# Machine-learning estimates for possibly hypothetical materials (not first-principles results)

At the ML-r2SCAN+rVV10 level, PuKCl6 in C2/m, No. 12 shows a hole effective mass m_h* of 4.2 m₀.
According to ML-r2SCAN+rVV10, C7H7N3O2 in Pc, No. 7 has a hole effective mass m_h* of 6.4 m₀.